Approximate values: calculated results with some random noise added.

The entry for the KNbO3/SrxCa1−xZrO3 (x = 0.5) heterojunction, (001) orientation, at the in-plane lattice constant of Sr0.5Ca0.5ZrO3 records the approximate dielectric-dependent hybrid+SOC valence-band edge of KNbO3 above that of Sr0.5Ca0.5ZrO3 as 0.5 eV.
Here the dopant energy at the interface relative to that in bulk In0.5Ga0.5As for S in place of As or P at the interface of In0.5Ga0.5As on InP(001) (1.43×10¹⁴ per cm²) is given by approximate DFT (r2SCAN) as -0.06 eV.
With the approximate hybrid DFT (HSE06) functional, the pairing energy for Fermi level at the conduction band minimum (positive means attraction) for the Na_Sn-In_Sn complex in romarchite (SnO) works out to about -0.2 eV.
In the approximate DFT (r2SCAN) description of the N_O-N_O complex in ZrSiO4 (I4_1/amd), the lowest total energy found for defects 4.55 Å apart minus that of the nearest pair in the -2 charge state is about -0.15 eV.
Density functional theory with approximate hybrid DFT (HSE06) puts the pairing energy for neutral defects (positive means attraction) for the Ga_Al-F_O complex in alpha-Al2O3 at about 1.61 eV.
